# Approximate values from a learned model for materials that may not exist (not simulated directly)

ML-r2SCAN with HSE06 band edges predicts that the N_O defect in In2TeO6 (P321) (at the chemical potential limit most favorable to the defect) (remark: further charges may be stable) has a formation energy with Fermi level in mid gap of 3.98 eV. ML-r2SCAN+rVV10 with HSE06 band edges gives the V_O defect in Fe2O2(SeO3) (Aem2) (at the chemical potential limit most favorable to the defect) (remark: further charges may be stable) a formation energy with Fermi level in mid gap of 1.38 eV. ML-r2SCAN with HSE06 band edges predicts that interstitial H in K2CO3 (C2/c) (in the growth that favours it most) (remark: further charges may be stable) has a formation energy with Fermi level in mid gap of 1.80 eV. ML-r2SCAN+rVV10 with HSE06 band edges gives the Li_Cd defect in ordered Mg0.25Cd0.75Te (P-43m) (at the chemical potential limit most favorable to the defect) (remark: further charges may be stable) a formation energy with Fermi level in mid gap of 0.23 eV.